A machine-learned model estimated all of the following values to approximate the stated functional; they are not calculations or measurements. Some random noise has been added.

The work of adhesion (energy per area to part the interface into relaxed surfaces, leaving the impurity where the energy is lower) that ML-r2SCAN+rVV10 assigns to the In(101)/ZrSi₂(001) boundary decorated with B at 5.5 atoms per nm² (remark: this method has passed no lab check, and failed one on pairs that react) is 1.0 J/m².
For a system consisting of Cu(111)/Nb-ended NbB₂(0001) with 4.0 B atoms per square nanometre between film and substrate (remark: this method has passed no lab check, and failed one on pairs that react), the ML-r2SCAN+rVV10 relaxed work of separation (impurity left on the energetically preferred surface) is 4.49 J/m².
In ML-r2SCAN, the interfacial work of separation (both surfaces relaxed, impurity retained by the one that binds it more strongly) associated with a film of Ag(111) on Ta₃N₅(011) with H at 7.1 atoms per nm² at the interface (remark: not checked against measurements) is 0.14 J/m².
If you need the work of separation (relaxed separated slabs minus the joined interface, per unit area, with the impurity on its preferred side) for baddeleyite-structured HfO₂(1̄11) covered first with N at 5.3 atoms per nm² and then with Pt(001) (remark: this method failed a lab check: a work of adhesion's change between two substrates), ML-r2SCAN+rVV10 gives 1.13 J/m².
For RuB₂(110) covered first with P at a coverage of 0.55 ML and then with Ir(111) (remark: not checked against measurements), the interfacial work of separation (both surfaces relaxed, impurity retained by the one that binds it more strongly) expected from ML-r2SCAN is 1.69 J/m².
Evaluating the relaxed separation work (lower of the values for leaving the impurity on the film or on the substrate) for a film of Fe(110) on Al-ended LiAlO₂(101) with a sheet density of 7.2e14 N atoms per cm² at the interface (remark: not checked against measurements) with ML-r2SCAN gives 0.95 J/m².
The work of separation for an overlayer of La(111) on Al-ended Ti₃AlC₂(0001) with Cl at an areal density of 7.6 nm^-2 at the buried interface (remark: this method has passed no lab check, and failed one on pairs that react), according to ML-r2SCAN+rVV10, is 1.0 J/m².
The value we adopt for the ML-r2SCAN+rVV10 work of separation (relaxed separated slabs minus the joined interface, per unit area, with the impurity on its preferred side) of Cu(111) deposited over F at a coverage of 0.17 ML on TaN-ended ε-TaN-structured TaN(112̄1) (remark: this method has passed no lab check, and failed one on pairs that react) is 1.3 J/m².
In the ML-r2SCAN+rVV10 description of TiN(001) on CoSi(110) with an amount of Zr equivalent to 0.29 ML where the two meet (remark: this method has passed no lab check, and failed one on pairs that react), the work of separation is 2.4 J/m².
For TiAl(101) on polar orthorhombic hafnia-structured HfO₂(110) with Mn at a dose of 8.2e14 cm^-2 between them (remark: not checked against measurements), ML-r2SCAN gives the relaxed interfacial work of separation as about 1.93 J/m².
